Properties predicted by machine learning (not first-principles results).

Nb2Se9 in P-1, triclinic; ML-r²SCAN and r²SCAN+rVV10; high-frequency dielectric constant: 8.4
Tl3Co5P5O19 in P2, monoclinic; ML-hybrid DFT (HSE06); high-frequency dielectric constant: 3.15